1. amorphous Zr46Hf40Si14 oxynitride with 38% N: ML-DFT (r2SCAN) (remark: a learned potential made the glass) ε(0) 23
2. non-crystalline Al0.54Ge0.32Si0.14O0.287N0.962: ML-DFT (r2SCAN) (remark: a learned potential made the glass) ε(0) 10
3. non-crystalline 25.4Lu2O3–22.1Al2O3–36.1HfO2–16.4La2O3 (mol%): ML-DFT (r2SCAN) (remark: a learned potential made the glass) ε(0) 16
4. amorphous Pb25Si25Sb6S44: ML-DFT (r2SCAN) (remark: a learned potential made the glass) ε(0) 15